Surrogate-model predictions

Crystal & Theory & Remark & Ideal work of separation [J/m²] \\
\hline
MgPd(100) covered by AuSn(0001) & ML-predicted r2SCAN+rVV10 & - & 2.62 \\
Te2SO7(110) covered by AlB2(10-11) & ML-predicted r2SCAN+rVV10 & this method failed a lab check: work of separation & 1.12 \\
Pnma IrSi(010) on P-3m1 Ta2C(01-11) & ML-predicted r2SCAN+rVV10 & - & 3.81 \\
BaBr2(101) covered by Hf(10-10) & ML-predicted r2SCAN+rVV10 & this method failed a lab check: work of separation & 1.03 \\
LaH2(110) covered by PtIn2(111) & ML-predicted r2SCAN+rVV10 & - & 1.53 \\
Ac2O3(01-11) covered by V2O5(001) & ML-predicted r2SCAN+rVV10 & - & 1.56 \\
Fm-3m ZrN(100) on R-3m RbLaSe2(0001) & ML-predicted r2SCAN+rVV10 & this method failed a lab check: work of separation & 0.21 \\
Cu(110) covered by HoHg(110) & ML-predicted r2SCAN+rVV10 & - & 2.94 \\
ScPt3(111) covered by YP(100) & ML-predicted r2SCAN+rVV10 & - & 2.29 \\
Pm-3m VTc(110) on P63mc CdSe(0001)A & ML-predicted r2SCAN+rVV10 & this method failed a lab check: work of separation & 2.15 \\
ScAuSn(110) covered by CuInO2(01-12) & ML-predicted r2SCAN+rVV10 & - & 1.51 \\
Pd7Se4(110) covered by Cr3C2(101) & ML-predicted r2SCAN+rVV10 & - & 3.26 \\
Ru(0001) coating on ReO3(110) & ML-predicted r2SCAN+rVV10 & this method has passed no lab check, and failed one on pairs that react & 1.3 \\
ZnF2(110) covered by BP(110) & ML-predicted r2SCAN+rVV10 & - & 0.99 \\
Ir(110) covered by IrSi(101) & ML-predicted r2SCAN+rVV10 & - & 4.47 \\
ScPt3(100) covered by Ag(110) & ML-predicted r2SCAN+rVV10 & - & 2.96 \\